Compound  Functional  Remark  Ideal work of separation (W_sep) [J m-2]
Ru(0001) on SrF2(111) (fluorite structure)  ML-r2SCAN+rVV10  this method failed a lab check  0.57
Ta(110)/Sr-terminated SrSnO3(010) (orthorhombic perovskite structure) interface  ML-r2SCAN+rVV10  this method failed a lab check  1.47
NiAl(110) on CaCO3(10−14) (calcite structure)  ML-r2SCAN+rVV10  this method failed a lab check  0.60
K(110) on MgF2(101) (rutile structure)  ML-r2SCAN+rVV10  this method failed a lab check  0.32
Re(0001)/Li2O(111) (antifluorite structure) interface  ML-r2SCAN+rVV10  this method failed a lab check  0.66
Pd(111)/WO3(001) (monoclinic tungsten trioxide structure) interface  ML-r2SCAN+rVV10  this method failed a lab check  0.68
Au(001)/BaF2(111) (fluorite structure) interface  ML-r2SCAN+rVV10  this method failed a lab check  0.46
TiAl(101) on NiSi(210) (MnP structure)  ML-r2SCAN+rVV10  this method failed a lab check  3.33